Learned estimates of DFT results for known or invented materials (not first-principles results)

At the ML-r²SCAN+rVV10 with HSE06 band edges level, monolayer SnSe2 on Ta(110) (remark: this method failed a lab check) shows an electron barrier height of 0.61 eV.
According to ML-r²SCAN+rVV10 with HSE06 band edges, ML BiOCl supported on Mo(100) (remark: this method failed a lab check) has an electron barrier height of -0.57 eV.
According to ML-r²SCAN+rVV10 with HSE06 band edges, ML ZrS2 supported on Td-MoTe2 (remark: this method failed a lab check) has an electron barrier height of 0.27 eV.
According to ML-r²SCAN+rVV10 with HSE06 band edges, ML SnS2 supported on ZrSiSe (remark: this method failed a lab check) has an electron barrier height of 0.28 eV.